Values estimated by a neural network for possibly hypothetical materials (not calculations)

single-layer MoSe2 on a HfSiS electrode by ML-r2SCAN+rVV10 with HSE06 band edges (remark: this method failed a lab check) -> electron barrier 1.0 eV
V3Pd/Si(111) stack, with Ag segregated at the interface by ML-r2SCAN with HSE06 band edges (remark: this method failed a lab check) -> electron barrier 0.4 eV
trigonal cesium fluorosilicate (P321) by ML-DFT-r2SCAN (remark: without LO-TO splitting) -> highest zone-center phonon frequency 740 cm⁻¹
Y3Si5/Ga2AsSb(001) stack by ML-DFT-r2SCAN -> interface energy 0.1 J/m²
non-crystalline Si30.8Sr3.2Al1.8O57.8N6.4 by ML-DFT-r2SCAN (remark: a learned potential made the glass) -> formation energy -2.7 eV/atom
monoclinic Ba6Bi3Sb (P2_1/c) by ML-r2SCAN+rVV10 (remark: without LO-TO splitting) -> highest zone-center phonon frequency 138 cm⁻¹
cubic AgRh4Te8 (F-43m) by ML-r2SCAN+rVV10 -> bulk modulus 63 GPa
tetragonal Fr3CsNa4Mg8Sb8 (P4mm), absolute temperature 300 K by ML-r2SCAN+rVV10 -> isotopically pure lattice thermal conductivity 1.4 W/(m K)